Properties predicted by machine learning for real and hypothetical materials (not simulated directly):

ML-r2SCAN run on MgSi3Sn in Cmcm, no. 63 finished: reflectance at a wavelength of 633 nm = 49.9 %
ML-r2SCAN run on TiFeGe4 in Cmmm, no. 65 finished: lowest volume plasmon energy Ep = 18.3 eV
ML-r2SCAN run on LiP4N7 in C2/c, no. 15, at 300 kelvin finished: thermal diffusivity α (lattice only) = 12.6 mm²/s
ML-r2SCAN run on Zn2InAs2Au6 in C2/m, no. 12 finished: visible light transmittance of a 10 nm film = 22.6 %
ML-r2SCAN run on AlGeTaO6 in P321, no. 150 finished: E-modulus = 338 GPa
ML-r2SCAN run on LiMnS4 in P21/c, no. 14 finished: elastic constant C66 = 28.7 GPa
ML-HSE06 run on TiCrMoO8 in C2/c, no. 15 finished: cell volume per atom = 14.3 A^3/atom
ML-r2SCAN shifted to the HSE06 gap run on Cs2Ga(NO3)5 in P3, no. 143 finished: static index of refraction (electronic only) = 1.60
ML-r2SCAN run on Mg2PbS4 in Pnma, no. 62 finished: vibrational contribution to the free energy at 100 K = 33.9 meV per atom
ML-HSE06 run on Sr2IrNbO6 in I4/m finished: estimated minimum direct band gap = 2.66 eV
ML-r2SCAN+U run on Na3TiF6 in P-1, no. 2 finished: cell volume per atom = 13.2 A^3/atom
ML-optB86b-vdW run on Bi2Sn3Te6 in R-3m, no. 166 finished: total magnetic moment per atom = 0.000 μB/atom
ML-r2SCAN run on CdHf2O5 in C2/m finished: position of the strongest infrared absorption band = 333 1/cm
ML-r2SCAN run on SrTiMn2 in P4/mmm, no. 123 finished: visible light transmittance of a 10 nm film = 32.9 %
ML-r2SCAN run on CaFeRuGa2 in I-4m2, no. 119 finished: θCW = 176 K
ML-r2SCAN run on PdPbBi in I4mm, no. 107 finished: D_calc = 11.5 g cm⁻³
ML-r2SCAN run on Ca2Mg(BO3)2 in R-3m finished: E-modulus = 133 GPa
ML-r2SCAN run on Ag4AuZn4 in I4/mmm, no. 139 finished: interband contribution to ε2 at 1 eV = 19.9
ML-r2SCAN+rVV10 run on SrZn2As2 in P-3m1, no. 164 finished: density-of-states mass md* for holes = 0.69 m_0
ML-r2SCAN shifted to the HSE06 gap run on RbHgAlF6 in P312 finished: V-number = 61.5
ML-r2SCAN run on Sr2SnRuO6 in Fm-3m, no. 225 finished: total magnetic moment per atom = 0.161 μB/atom
ML-r2SCAN run on Ca3ZnO4 in R-3m, no. 166 finished: zero-point energy correction = 53.2 meV per atom
ML-r2SCAN+U run on YCu3Mn4O12 in C2/m, no. 12 finished: spin polarization of the current = 100 %
ML-r2SCAN run on CaSnZn6 in P4/mmm, no. 123 finished: interband contribution to ε2 at 1.25 eV = 29.6